Machine-learning estimates, not calculations

Ta(111) with a Sb(01-15) overlayer was studied in ML-estimated r2SCAN+rVV10, where its work of separation equals 3.38 J/m².
IrO2(100) with a Bi(01-12) overlayer was studied in ML-estimated r2SCAN+rVV10, where its work of separation equals 1.58 J/m².
Within ML-estimated r2SCAN+rVV10, YRh2(111) with a V6C5(0001) overlayer is found to have a work of separation of 4.25 J/m².
Within ML-estimated r2SCAN+rVV10, SiC2N4(111) with a LaZn5(0001) overlayer (remark: this method failed a lab check: work of separation) is found to have a work of separation of 1.34 J/m².
Ta2Si(112) with an Ag(111) overlayer was studied in ML-estimated r2SCAN+rVV10, where its work of separation equals 2.65 J/m².
Within ML-estimated r2SCAN+rVV10, K2O(111) with a TiO(20-1) overlayer (remark: this method failed a lab check: work of separation) is found to have a work of separation of 1.39 J/m².
SrTe(100) with a TbAs(100) overlayer was studied in ML-estimated r2SCAN+rVV10 (remark: this method failed a lab check: work of separation), where its work of separation equals 0.6 J/m².
CdP2(010) with a TaSe3(001) overlayer was studied in ML-estimated r2SCAN+rVV10 (remark: this method failed a lab check: work of separation), where its work of separation equals 0.62 J/m².
CaO2H2(0001) with a Pt(110) overlayer was studied in ML-estimated r2SCAN+rVV10 (remark: this method failed a lab check: work of separation), where its work of separation equals 0.6 J/m².
BaNb4O6(001) with a Ni(111) overlayer was studied in ML-estimated r2SCAN+rVV10, where its work of separation equals 1.87 J/m².
Within ML-estimated r2SCAN+rVV10, P-6m2 WC(11-20) on Fm-3m ScB12(110) is found to have a work of separation of 4.56 J/m².
Within ML-estimated r2SCAN+rVV10, R-3m PtCoO2(11-20) on I41md TaP(101) is found to have a work of separation of 2.78 J/m².
Within ML-estimated r2SCAN+rVV10, Na(110) on MgO(110) (rock salt structure) (remark: this method failed a lab check: a work of adhesion's change between two substrates) is found to have a work of separation of 1.08 J/m².
Al(001) on top of Sn-terminated 211 MAX-structured Zr2SnC(0001) was studied in ML-estimated r2SCAN+rVV10 (remark: this method has passed no lab check, and failed one on pairs that react), where its work of separation equals 2 J/m².
Pt(111) on top of C-terminated antiperovskite-structured Ti3AlC(111) was studied in ML-estimated r2SCAN+rVV10 (remark: this method has passed no lab check, and failed one on pairs that react), where its work of separation equals 5.23 J/m².
LiCl(100) with a Ta2Si(211) overlayer was studied in ML-estimated r2SCAN+rVV10 (remark: this method failed a lab check: work of separation), where its work of separation equals 0.42 J/m².
NdOCl(001) with a Fe(110) overlayer was studied in ML-estimated r2SCAN+rVV10 (remark: this method failed a lab check: work of separation), where its work of separation equals 0.64 J/m².
Within ML-estimated r2SCAN+rVV10, CuZn(110) on top of V-terminated cubic perovskite-structured SrVO3(001) (remark: this method has passed no lab check, and failed one on pairs that react) is found to have a work of separation of 1.12 J/m².
Cr2AlC(10-10) with an YSe(100) overlayer was studied in ML-estimated r2SCAN+rVV10, where its work of separation equals 1.09 J/m².
NbGa3(101) with a Nb(100) overlayer was studied in ML-estimated r2SCAN+rVV10, where its work of separation equals 3.94 J/m².
TiN(001) on top of baryte-structured BaSO4(100) was studied in ML-estimated r2SCAN+rVV10 (remark: this method failed a lab check: a work of adhesion's change between two substrates), where its work of separation equals 0.85 J/m².
PdTe(10-10) with a V3B2(201) overlayer was studied in ML-estimated r2SCAN+rVV10, where its work of separation equals 2.73 J/m².
NaInS2(10-11) with a TiIr3(100) overlayer was studied in ML-estimated r2SCAN+rVV10 (remark: this method failed a lab check: work of separation), where its work of separation equals 2.55 J/m².
CaPtO3(011) with a HfN(100) overlayer was studied in ML-estimated r2SCAN+rVV10 (remark: this method failed a lab check: work of separation), where its work of separation equals 4.17 J/m².